Estimates for ideal, clean interfaces

| Formula | Theory | Remark | Interfacial work of separation [J m⁻²] |
|---|---|---|---|
| TiSi<sub>2</sub>(001) (Cmcm) on a BaTe<sub>2</sub>(112) (I4/mcm) substrate | surrogate r2SCAN+rVV10 | this method failed a lab check: work of separation | 1 |
| Ga<sub>2</sub>O<sub>3</sub>(010) (β-gallia type) covered by Sr(111) | surrogate r2SCAN+rVV10 | this method failed a lab check: a work of adhesion's change between two substrates | 3 |
| CdAs<sub>2</sub>(110) (I4<sub>1</sub>22) on a CaH<sub>2</sub>(001) (Pnma) substrate | surrogate r2SCAN+rVV10 | - | 0.9 |
| PaIr<sub>3</sub>(100) (Pm-3m) on a Tb(10-10) (P6<sub>3</sub>/mmc) substrate | surrogate r2SCAN+rVV10 | - | 5 |
| NbGe<sub>2</sub>(10-10) (P6<sub>2</sub>22) on a SrTe(100) (Fm-3m) substrate | surrogate r2SCAN+rVV10 | this method failed a lab check: work of separation | 0.9 |
| PtF<sub>4</sub>(100) (Fdd2) on an AlPO<sub>4</sub>(0001) (P3<sub>1</sub>21) substrate | surrogate r2SCAN+rVV10 | - | 1.1 |
| I41/amd MoB(001) on I-4 Ni3P(110) | surrogate r2SCAN+rVV10 | - | 3.3 |
| CoSn(20-21) (P6/mmm) on a ScB<sub>2</sub>(0001) (P6/mmm) substrate | surrogate r2SCAN+rVV10 | - | 3.5 |
| Au(100) (Fm-3m) on a NiSb<sub>2</sub>(110) (Pnnm) substrate | surrogate r2SCAN+rVV10 | - | 2.1 |
| Re(0001) (P6<sub>3</sub>/mmc) on an InBi(102) (P4/nmm) substrate | surrogate r2SCAN+rVV10 | - | 2.3 |
| Sc<sub>5</sub>Si<sub>3</sub>(10-10) (P6<sub>3</sub>/mcm) on a Ge(110) (Fd-3m) substrate | surrogate r2SCAN+rVV10 | this method failed a lab check: work of separation | 2.8 |
| ZrW<sub>2</sub>(111) (Fd-3m) on a Bi(0001) (R-3m) substrate | surrogate r2SCAN+rVV10 | - | 2.4 |
| La(0001) (P6<sub>3</sub>/mmc) on a HfIr<sub>3</sub>(111) (Pm-3m) substrate | surrogate r2SCAN+rVV10 | - | 3.8 |
| Pm-3m NbIr3(110) on Cmcm DyCl3(010) | surrogate r2SCAN+rVV10 | this method failed a lab check: work of separation | 1.1 |
| F-43m AlP(110) on Fm-3m KCl(110) | surrogate r2SCAN+rVV10 | - | 0.4 |
| CuAu<sub>3</sub>(110) (Pm-3m) on a SrCN<sub>2</sub>(01-12) (R-3m) substrate | surrogate r2SCAN+rVV10 | this method failed a lab check: work of separation | 1.2 |